Calculated results with some random noise added

When the Hᵢ–Ca_{Hf} complex in monoclinic hafnium(IV) oxide is calculated with approximate hybrid DFT (HSE06) (remark: the host may rearrange around Ca_Hf–H_i(+2); the host may rearrange around Ca_Hf–H_i(+1)), the transition level above valence band (+2/+1) is 0.54 eV.